Estimates only: a machine-learned model predicted what each named method would give, and no value below is a calculation or measurement. Some random noise has been added.

The ML-estimated r2SCAN prediction for the interface segregation energy (lowest-energy interface site minus semiconductor bulk site) of N occupying one Si site at the interface of ZrIr2 on Si(001) (remark: an idealized interface) is -2.22 eV.
At the ML-estimated HSE06 level, the binding energy (drop in energy from two distant neutral defects to one neutral pair) for the Cu_i defect in the first coordination shell of P at a site normally held by Mg in rock-salt MgO is 4.0 eV.
For a system consisting of an interstitial Li atom at an interface site in the LaPt2 (relaxed from COD 1523578)/Ge(111) stack (remark: an idealized interface), the ML-estimated r2SCAN segregation energy per atom (most stable interface position minus a position inside the semiconductor) is about -0.4 eV.
In the case of interstitial Ru at the boundary between Si(001) and a film of ScNi2Ga (relaxed from COD 1523490) (remark: an idealized interface), the segregation energy per atom (most stable interface position minus a position inside the semiconductor) from ML-estimated r2SCAN is -2.3 eV.
The solute segregation energy (energy with the dopant at its preferred interface site less that with it in the semiconductor) obtained with ML-estimated r2SCAN for interstitial Ni located at the Si(111)/La boundary (remark: an idealized interface) is about -1.7 eV.
The entry for an overlayer of Rh(111) on β-NaFeO2-type LiGaO2(010) with 13.7 C atoms per square nanometre at the buried interface (remark: this method failed a lab check: a work of adhesion's change between two substrates) records the ML-estimated r2SCAN+rVV10 work of separation as 1.1 J/m2.
We report the ML-estimated r2SCAN segregation energy for the FeB4/Si(110) heterointerface hosting the As_Si substitutional defect (remark: an idealized interface) as -0.7 eV.
Method: ML-estimated HSE06; property: binding energy (energy released when two neutral defects form a neutral pair); structure: the Ta interstitial trapped at a vacant Si site in SiGe (F-43m); value: about 2.99 eV.
ML-estimated HSE06 | the Sb3SiV cluster in germanium | total binding energy (neutral cluster relative to all its separate neutral parts, positive if bound) | about 4.5 eV
The pairing energy (isolated neutral defects minus neutral pair, positive if bound) that ML-estimated HSE06 assigns to the nearest-neighbour configuration of one Li atom in an interstitial position and the Mo vacancy in bulk 2H-MoS2 is about 2.25 eV.
The predicted interfacial work of separation for the Bi(0001)/niobium monoxide-type NbO(110) stack with N at 9.5 atoms per nm² between the layers (remark: this method has passed no lab check, and failed one on pairs that react), using ML-estimated r2SCAN+rVV10, is 0.6 J/m2.
ML-estimated r2SCAN | Rh(111) on rutile-type MgF2(101) with Cl at 8.9 atoms per nm² where the two meet (remark: not checked against measurements) | interfacial work of separation | 0.0 J/m²
The ML-estimated r2SCAN number for the separation energy per unit area (after relaxation, impurity kept on the side that minimizes the energy) of Cu(111)/LiNbO3(11-20) (lithium niobate structure) with O at a coverage of 0.20 ML between film and substrate (remark: not checked against measurements) is 1.41 J/m2.
Property: binding energy of the added interstitial; system: the defect in silicon made by adding an extra vanadium atom between lattice sites to a vacancy whose nearest neighbours include three P (remark: all defects neutral); ML-estimated HSE06 value: about 2.8 eV.
Checked the ML-estimated HSE06 neutral binding energy (referenced to the two isolated neutral defects, positive if pairing is favoured) for germanium with Cr on a host lattice site sitting right next to the Pt_Ge substitutional defect and got 0.8 eV.
With the ML-estimated HSE06 functional, the interstitial trapping energy for the defect in germanium made by adding interstitial Hf to a dopant-vacancy complex of composition Sb3V (remark: all defects neutral) works out to 1.6 eV.
In the ML-estimated HSE06 description of Ge (Fd-3m) containing Au at an interstitial site and a single Y atom replacing Ge as nearest neighbours, the neutral-pair binding energy is 2.44 eV.
